# ML estimates (not first-principles results)

Cd(SH)F (space group P212121) was studied in ML-DFT-r2SCAN, where its highest phonon frequency equals 2868 cm-1. Within ML-DFT-r2SCAN, YRh2Si2 (space group I4/mmm) is found to have a highest phonon frequency of 432 cm-1. Within ML-DFT-r2SCAN, FrCsTm2S4O16 (space group Pmna) is found to have a highest phonon frequency of 1276 cm-1. LaCu (space group Cmcm) was studied in ML-DFT-r2SCAN, where its highest phonon frequency equals 153 cm-1. Within ML-DFT-r2SCAN, ScPdP (space group P-62m) is found to have a highest phonon frequency of 365 cm-1. Within ML-DFT-r2SCAN, SmSbO4 (space group P6422) is found to have a highest phonon frequency of 786 cm-1. Within ML-DFT-r2SCAN, Zn3Si3Sn4O17 (space group Cmc21) is found to have a highest phonon frequency of 1067 cm-1. Within ML-r2SCAN+rVV10, K3Ca2UTe6 (space group C2/m) is found to have a highest phonon frequency of 207 cm-1. Within ML-r2SCAN+U, Ca2GeO3 (space group P-1) is found to have a highest phonon frequency of 715 cm-1. Pr2CaMnO6 (space group P21/c) was studied in ML-r2SCAN+U, where its highest phonon frequency equals 679 cm-1. BaCuGaF7 (space group C2/c) was studied in ML-DFT-r2SCAN, where its highest phonon frequency equals 600 cm-1. LiH3F4 (space group R-3c) was studied in ML-DFT-r2SCAN, where its highest phonon frequency equals 2909 cm-1. W3SO8 (space group P-1) was studied in ML-r2SCAN+rVV10, where its highest phonon frequency equals 1006 cm-1. Within ML-DFT-r2SCAN, Y2WO6 (space group Imm2) is found to have a highest phonon frequency of 933 cm-1. Within ML-r2SCAN+rVV10, Ca2SnS4 (space group Pnma) is found to have a highest phonon frequency of 397 cm-1. Within ML-DFT-r2SCAN, RbZn(CO3)F (space group P-6c2) is found to have a highest phonon frequency of 1535 cm-1.